Approximate values from a learned model for real and hypothetical materials

Formula	Theory	Remark	Result
SrTiO$_{3}$/PbHfO$_{3}$, (001) orientation, at the in-plane lattice constant of SrTiO$_{3}$	an ML model of a dielectric-dependent hybrid + SOC	this method failed a lab check	hole barrier from SrTiO$_{3}$ into PbHfO$_{3}$ -0.6 eV
Sr0.5Pb0.5Hf0.25Ge0.75O3/BiSc0.75In0.25O3 on Sr0.5Pb0.5Hf0.25Ge0.75O3(001)	an ML model of a dielectric-dependent hybrid + SOC	this method failed a lab check	hole barrier from Sr$_{0.5}$Pb$_{0.5}$Hf$_{0.25}$Ge$_{0.75}$O$_{3}$ into BiSc$_{0.75}$In$_{0.25}$O$_{3}$ -0.3 eV
β-(Al$_{0.625}$Ga$_{0.375}$)$_{2}$O$_{3}$/β-Al$_{1.25}$In$_{0.5}$Ga$_{0.25}$O$_{3}$, (010) orientation, at the in-plane lattice constant of β-In$_{0.25}$Ga$_{1.75}$O$_{3}$	an ML model of a dielectric-dependent hybrid + SOC	this method failed a lab check	hole barrier from β-Al$_{1.25}$Ga$_{0.75}$O$_{3}$ into β-Al$_{1.25}$In$_{0.5}$Ga$_{0.25}$O$_{3}$ 0.1 eV
β-Al$_{1.25}$In$_{0.25}$Ga$_{0.5}$O$_{3}$/β-(Al$_{0.375}$Ga$_{0.625}$)$_{2}$O$_{3}$, (010) orientation, at the in-plane lattice constant of β-Al$_{0.75}$In$_{0.5}$Ga$_{0.75}$O$_{3}$	an ML model of a dielectric-dependent hybrid + SOC	this method failed a lab check	hole barrier from β-Al$_{1.25}$In$_{0.25}$Ga$_{0.5}$O$_{3}$ into β-Al$_{0.75}$Ga$_{1.25}$O$_{3}$ -0.2 eV
β-(Al$_{0.25}$Ga$_{0.75}$)$_{2}$O$_{3}$/β-Al$_{1.25}$In$_{0.25}$Ga$_{0.5}$O$_{3}$, (010) orientation, at the in-plane lattice constant of β-Al$_{0.25}$In$_{0.25}$Ga$_{1.5}$O$_{3}$	an ML model of a dielectric-dependent hybrid + SOC	this method failed a lab check	hole barrier from β-Al$_{0.5}$Ga$_{1.5}$O$_{3}$ into β-Al$_{1.25}$In$_{0.25}$Ga$_{0.5}$O$_{3}$ 0.2 eV
SrZrO$_{3}$/Ba$_{0.5}$Pb$_{0.5}$ZrO$_{3}$, (001) orientation, at the in-plane lattice constant of PrScO$_{3}$	an ML model of a dielectric-dependent hybrid + SOC	this method failed a lab check	hole barrier from SrZrO$_{3}$ into Ba$_{0.5}$Pb$_{0.5}$ZrO$_{3}$ -1.1 eV
CaSn0.5Ti0.5O3/CaHfO3 on NdScO3(001)	an ML model of a dielectric-dependent hybrid + SOC	this method failed a lab check	hole barrier from CaSn$_{0.5}$Ti$_{0.5}$O$_{3}$ into CaHfO$_{3}$ 0.1 eV
Ba$_{0.5}$Ca$_{0.5}$GeO$_{3}$/PbSnO$_{3}$, (001) orientation, at the in-plane lattice constant of La$_{0.5}$Y$_{0.5}$Al$_{0.25}$Sc$_{0.75}$O$_{3}$	an ML model of a dielectric-dependent hybrid + SOC	this method failed a lab check	hole barrier from Ba$_{0.5}$Ca$_{0.5}$GeO$_{3}$ into PbSnO$_{3}$ -0.5 eV
KNbO3/BiAl0.5Y0.5O3 on GdScO3(001)	an ML model of a dielectric-dependent hybrid + SOC	this method failed a lab check	hole barrier from KNbO$_{3}$ into BiAl$_{0.5}$Y$_{0.5}$O$_{3}$ -0.5 eV
β-Al$_{1.25}$In$_{0.25}$Ga$_{0.5}$O$_{3}$/β-(Al$_{0.375}$Ga$_{0.625}$)$_{2}$O$_{3}$, (001) orientation, at the in-plane lattice constant of β-Al$_{1.5}$In$_{0.5}$O$_{3}$	an ML model of a dielectric-dependent hybrid + SOC	this method failed a lab check	hole barrier from β-Al$_{1.25}$In$_{0.25}$Ga$_{0.5}$O$_{3}$ into β-Al$_{0.75}$Ga$_{1.25}$O$_{3}$ -0.2 eV
KTaO3/K0.5Ag0.5Ta0.75Sb0.25O3 on LaGa0.25Sc0.75O3(001)	an ML model of a dielectric-dependent hybrid + SOC	this method failed a lab check	hole barrier from KTaO$_{3}$ into K$_{0.5}$Ag$_{0.5}$Ta$_{0.75}$Sb$_{0.25}$O$_{3}$ -0.1 eV
β-(Al$_{0.375}$Ga$_{0.625}$)$_{2}$O$_{3}$/β-(Al$_{0.75}$In$_{0.25}$)$_{2}$O$_{3}$, (001) orientation, at the in-plane lattice constant of β-Ga$_{2}$O$_{3}$	an ML model of a dielectric-dependent hybrid + SOC	this method failed a lab check	hole barrier from β-Al$_{0.75}$Ga$_{1.25}$O$_{3}$ into β-Al$_{1.5}$In$_{0.5}$O$_{3}$ 0.2 eV
β-AlIn$_{0.25}$Ga$_{0.75}$O$_{3}$/β-Ga$_{2}$O$_{3}$, (010) orientation, at the in-plane lattice constant of β-Al$_{0.25}$In$_{0.25}$Ga$_{1.5}$O$_{3}$	an ML model of a dielectric-dependent hybrid + SOC	this method failed a lab check	hole barrier from β-AlIn$_{0.25}$Ga$_{0.75}$O$_{3}$ into β-Ga$_{2}$O$_{3}$ -0.1 eV
β-(Al$_{0.75}$Ga$_{0.25}$)$_{2}$O$_{3}$/β-(Al$_{0.625}$Ga$_{0.375}$)$_{2}$O$_{3}$, (010) orientation, at the in-plane lattice constant of β-In$_{0.25}$Ga$_{1.75}$O$_{3}$	an ML model of a dielectric-dependent hybrid + SOC	this method failed a lab check	hole barrier from β-Al$_{1.5}$Ga$_{0.5}$O$_{3}$ into β-Al$_{1.25}$Ga$_{0.75}$O$_{3}$ -0.1 eV
β-Al$_{1.25}$In$_{0.25}$Ga$_{0.5}$O$_{3}$/β-AlIn$_{0.25}$Ga$_{0.75}$O$_{3}$, (010) orientation, at the in-plane lattice constant of β-Al$_{0.25}$In$_{0.25}$Ga$_{1.5}$O$_{3}$	an ML model of a dielectric-dependent hybrid + SOC	this method failed a lab check	hole barrier from β-Al$_{1.25}$In$_{0.25}$Ga$_{0.5}$O$_{3}$ into β-AlIn$_{0.25}$Ga$_{0.75}$O$_{3}$ -0.1 eV
Ba0.5Pb0.5Hf0.5Ti0.5O3/SrZrO3 on CaZr0.5Hf0.5O3(001)	an ML model of a dielectric-dependent hybrid + SOC	this method failed a lab check	hole barrier from Ba$_{0.5}$Pb$_{0.5}$Hf$_{0.5}$Ti$_{0.5}$O$_{3}$ into SrZrO$_{3}$ 1.0 eV
β-(Al$_{0.625}$Ga$_{0.375}$)$_{2}$O$_{3}$/β-Al$_{1.5}$In$_{0.25}$Ga$_{0.25}$O$_{3}$, (010) orientation, at the in-plane lattice constant of β-Al$_{0.5}$Ga$_{1.5}$O$_{3}$	an ML model of a dielectric-dependent hybrid + SOC	this method failed a lab check	hole barrier from β-Al$_{1.25}$Ga$_{0.75}$O$_{3}$ into β-Al$_{1.5}$In$_{0.25}$Ga$_{0.25}$O$_{3}$ 0.1 eV
NaSbO$_{3}$/NaTa$_{0.5}$Sb$_{0.5}$O$_{3}$, (001) orientation, at the in-plane lattice constant of SrTiO$_{3}$	an ML model of a dielectric-dependent hybrid + SOC	this method failed a lab check	hole barrier from NaSbO$_{3}$ into NaTa$_{0.5}$Sb$_{0.5}$O$_{3}$ -0.1 eV
β-AlIn$_{0.5}$Ga$_{0.5}$O$_{3}$/β-(Al$_{0.25}$Ga$_{0.75}$)$_{2}$O$_{3}$, (010) orientation, at the in-plane lattice constant of β-Ga$_{2}$O$_{3}$	an ML model of a dielectric-dependent hybrid + SOC	this method failed a lab check	hole barrier from β-AlIn$_{0.5}$Ga$_{0.5}$O$_{3}$ into β-Al$_{0.5}$Ga$_{1.5}$O$_{3}$ -0.1 eV
β-Al1.25In0.5Ga0.25O3/β-Al0.5Ga1.5O3 on β-Al0.5In0.25Ga1.25O3(010)	an ML model of a dielectric-dependent hybrid + SOC	this method failed a lab check	hole barrier from β-Al$_{1.25}$In$_{0.5}$Ga$_{0.25}$O$_{3}$ into β-Al$_{0.5}$Ga$_{1.5}$O$_{3}$ -0.2 eV
PbZr0.75Ti0.25O3/LaScO3 on Sr0.5Pb0.5SnO3(001)	an ML model of a dielectric-dependent hybrid + SOC	this method failed a lab check	hole barrier from PbZr$_{0.75}$Ti$_{0.25}$O$_{3}$ into LaScO$_{3}$ 0.9 eV
β-(Al$_{0.75}$In$_{0.25}$)$_{2}$O$_{3}$/β-Al$_{0.5}$In$_{0.5}$GaO$_{3}$, (001) orientation, at the in-plane lattice constant of β-Al$_{0.5}$Ga$_{1.5}$O$_{3}$	an ML model of a dielectric-dependent hybrid + SOC	this method failed a lab check	hole barrier from β-Al$_{1.5}$In$_{0.5}$O$_{3}$ into β-Al$_{0.5}$In$_{0.5}$GaO$_{3}$ -0.5 eV
Sr$_{0.5}$Pb$_{0.5}$TiO$_{3}$/PbHfO$_{3}$, (001) orientation, at the in-plane lattice constant of SrTiO$_{3}$	an ML model of a dielectric-dependent hybrid + SOC	this method failed a lab check	hole barrier from Sr$_{0.5}$Pb$_{0.5}$TiO$_{3}$ into PbHfO$_{3}$ 0.3 eV
AgTa0.5Nb0.5O3/SrTiO3 on La0.5Bi0.5Al0.75Sc0.25O3(001)	an ML model of a dielectric-dependent hybrid + SOC	this method failed a lab check	hole barrier from AgTa$_{0.5}$Nb$_{0.5}$O$_{3}$ into SrTiO$_{3}$ 0.7 eV
KTa$_{0.5}$Sb$_{0.5}$O$_{3}$/Ba$_{0.5}$Ca$_{0.5}$TiO$_{3}$, (001) orientation, at the in-plane lattice constant of KNbO$_{3}$	an ML model of a dielectric-dependent hybrid + SOC	this method failed a lab check	hole barrier from KTa$_{0.5}$Sb$_{0.5}$O$_{3}$ into Ba$_{0.5}$Ca$_{0.5}$TiO$_{3}$ -0.7 eV
K$_{0.5}$Na$_{0.5}$Ta$_{0.25}$Nb$_{0.75}$O$_{3}$/K$_{0.5}$Ag$_{0.5}$Ta$_{0.25}$Sb$_{0.75}$O$_{3}$, (001) orientation, at the in-plane lattice constant of K$_{0.5}$Ag$_{0.5}$TaO$_{3}$	an ML model of a dielectric-dependent hybrid + SOC	this method failed a lab check	hole barrier from K$_{0.5}$Na$_{0.5}$Ta$_{0.25}$Nb$_{0.75}$O$_{3}$ into K$_{0.5}$Ag$_{0.5}$Ta$_{0.25}$Sb$_{0.75}$O$_{3}$ 0.0 eV
β-Al$_{0.25}$In$_{0.25}$Ga$_{1.5}$O$_{3}$/β-AlIn$_{0.25}$Ga$_{0.75}$O$_{3}$, (−201) orientation, at the in-plane lattice constant of β-Ga$_{2}$O$_{3}$	an ML model of a dielectric-dependent hybrid + SOC	this method failed a lab check	hole barrier from β-Al$_{0.25}$In$_{0.25}$Ga$_{1.5}$O$_{3}$ into β-AlIn$_{0.25}$Ga$_{0.75}$O$_{3}$ 0.2 eV
BaTiO$_{3}$/NaSbO$_{3}$, (001) orientation, at the in-plane lattice constant of SrZr$_{0.75}$Sn$_{0.25}$O$_{3}$	an ML model of a dielectric-dependent hybrid + SOC	this method failed a lab check	hole barrier from BaTiO$_{3}$ into NaSbO$_{3}$ 0.7 eV
β-AlIn$_{0.25}$Ga$_{0.75}$O$_{3}$/β-(Al$_{0.75}$In$_{0.25}$)$_{2}$O$_{3}$, (001) orientation, at the in-plane lattice constant of β-AlGaO$_{3}$	an ML model of a dielectric-dependent hybrid + SOC	this method failed a lab check	hole barrier from β-AlIn$_{0.25}$Ga$_{0.75}$O$_{3}$ into β-Al$_{1.5}$In$_{0.5}$O$_{3}$ 0.1 eV
BiAlxSc1−xO3 (x = 0.5)/KTaxNb1−xO3 (x = 0.75) heterostructure, coherently strained to (001)-oriented NdGaO3	an ML model of a dielectric-dependent hybrid + SOC	this method failed a lab check	hole barrier from BiAl$_{0.5}$Sc$_{0.5}$O$_{3}$ into KTa$_{0.75}$Nb$_{0.25}$O$_{3}$ 0.9 eV
CaSn0.25Ti0.75O3/Sr0.5Pb0.5Hf0.25Ti0.75O3 on PrScO3(001)	an ML model of a dielectric-dependent hybrid + SOC	this method failed a lab check	hole barrier from CaSn$_{0.25}$Ti$_{0.75}$O$_{3}$ into Sr$_{0.5}$Pb$_{0.5}$Hf$_{0.25}$Ti$_{0.75}$O$_{3}$ -1.1 eV
SrSnO$_{3}$/K$_{0.5}$Na$_{0.5}$Nb$_{0.5}$Sb$_{0.5}$O$_{3}$, (001) orientation, at the in-plane lattice constant of Ba$_{0.5}$Pb$_{0.5}$ZrO$_{3}$	an ML model of a dielectric-dependent hybrid + SOC	this method failed a lab check	hole barrier from SrSnO$_{3}$ into K$_{0.5}$Na$_{0.5}$Nb$_{0.5}$Sb$_{0.5}$O$_{3}$ -0.3 eV